Estimated by a model fitted to DFT

BaZnOS(010) (Cmcm) covered by Ti$_{2}$O(0001) (P$\bar{3}$m1) was studied in surrogate r²SCAN+rVV10 (remark: this method failed a lab check: work of separation), where its ideal work of separation equals 1.52 J/m^2.